Learned estimates of DFT results for real and hypothetical materials:

[ML-HSE06] BaCaV2S7 (101) surface (space group Pnma), from the bulk band edges: ionization potential = 6.50 eV
[ML-r2SCAN] Ca3AlN3 (100) surface (space group P21/c), from the bulk band edges: ionization potential = 2.36 eV
[ML-HSE06] KFe7Ni14O24 (20-21) surface (space group P-6m2), from the bulk band edges: ionization potential = 4.76 eV
[ML-r2SCAN] Zn16HfTi7O32 (space group C2/m), (20-1) surface, from the bulk band edges: ionization potential = 6.66 eV
[ML-r²SCAN+rVV10] AsTeO3 (011) surface (space group P21/c), from the bulk band edges: ionization potential = 5.90 eV
[ML-r2SCAN] P2TeO7 (space group P-1), (122) surface, from the bulk band edges: ionization potential = 8.41 eV
[ML-r²SCAN+rVV10] Cs2ZnBr4 (100) surface (space group Pnma), from the bulk band edges: ionization potential = 6.21 eV
[ML-r²SCAN+rVV10] Ag2SiSeS2 (010) surface (space group Imm2), from the bulk band edges: ionization potential = 5.45 eV
[ML-HSE06] AgZnAlTe3 (120) surface (space group P-1), from the bulk band edges: ionization potential = 5.42 eV
[ML-r²SCAN+rVV10] Ca2Ge2S5 (space group Pm), (10-1) surface, from the bulk band edges: ionization potential = 5.16 eV
[ML-r2SCAN] CuGaTeSe (010) surface (space group Cc), from the bulk band edges: ionization potential = 4.88 eV
[ML-HSE06] SiB4O8 (010) surface (space group Cc), from the bulk band edges: ionization potential = 9.50 eV
[ML-HSE06] BaSr2Np3N8 (space group R3m), (11-20) surface, from the bulk band edges: ionization potential = 3.56 eV
[ML-r2SCAN] Sr3(BO3)P (10-10) surface (space group P63/mmc), from the bulk band edges: ionization potential = 3.28 eV
[ML-HSE06] ScAl3P4 (210) surface (space group P-43m), from the bulk band edges: ionization potential = 5.88 eV
[ML-HSE06] FrMg4Sb3 (001) surface (space group P4/mmm), from the bulk band edges: ionization potential = 2.79 eV